# Machine-learning estimates for known or invented materials (not first-principles results)

According to ML-DFT-r2SCAN, amorphous Sc58Se27La15 oxide (remark: a learned potential made the glass) has a formation energy of -3.0 eV atom⁻¹. According to ML-r²SCANh, Ba3GeO (Pnma) has a static ε_r of 33. According to ML-r²SCAN with HSE06's shift, amorphous Te0.47Ta0.29Se0.24 (remark: a learned potential made the glass; this method failed a lab check) has a predicted optical band gap (Tauc) of 1.4 eV. At the ML-r²SCAN+rVV10 with HSE06 band edges level, Cr(110) on BeO(11−20) (wurtzite structure) shows an electron injection barrier of 4.8 eV. At the ML-DFT-r2SCAN level, RuSiAs5 (P-1) shows a static ε_r of 21. According to ML-r²SCAN with HSE06's shift, amorphous Te0.5Se0.29Sb0.18As0.03 (remark: a learned potential made the glass; this method failed a lab check) has a predicted optical band gap (Tauc) of 0.7 eV. At the ML-DFT-r2SCAN level, amorphous Sb oxide (remark: a learned potential made the glass) shows a formation energy of -1.8 eV atom⁻¹. At the ML-DFT-r2SCAN level, the (10-1) surface of Ti8AlSn2 (C2/m) shows a work function φ of 3.9 eV. According to ML-r²SCAN on a learned potential's paths, O vacancy hopping in GeO2 (germania) (P4_2/mnm) (ion charge: -2, path: the easiest) has a migration energy of 1.8 eV. According to ML-DFT-r2SCAN, CaHo2ZrN4 (I4_1/a) (remark: without LO-TO splitting) has an ω_max(Γ) of 590 cm^-1. According to ML-DFT-r2SCAN, the (001) surface of Eu2Al5Te4 (Fmmm) has a work function φ of 3.7 eV. At the ML-DFT-r2SCAN level, Zn in Mo at 750 K shows a ΔG_seg at grain boundaries of -0.5 eV. At the ML-r²SCAN with HSE06 band edges level, Zr5Si3 deposited on SiGe(110) (remark: this method failed a lab check) shows an electron injection barrier of 0.5 eV. According to ML-DFT-r2SCAN, MgGa6Hg2Te3S9 (P4bm) has an average electron effective mass of 0.26 m0. According to ML-DFT-r2SCAN, CaV2O6 (calcium metavanadate) (Pbcn) (remark: without LO-TO splitting) has an ω_max(Γ) of 928 cm^-1. At the ML-r²SCAN+rVV10 with HSE06 band edges level, Fd-3m Gd2Ti2O7(100) on Pmc21 ScAlN2(110) [wurtzite (10-10)], fit 3 (remark: 4f levels left out) shows a barrier height for holes going from Gd2Ti2O7 to ScAlN2 of -1.8 eV.